Estimates from a network trained on simulations for known or invented materials (not first-principles results):

Calculations on Sr₃PaNb₂VO₁₂ (P1̄) with ML-r²SCAN yield an electron DOS effective mass of 2.7 m0.

With ML-r2SCAN+rVV10, we obtain for GaSb₂Ce₂BrCl₄ (C2/c) an electron DOS effective mass of 7.0 m0.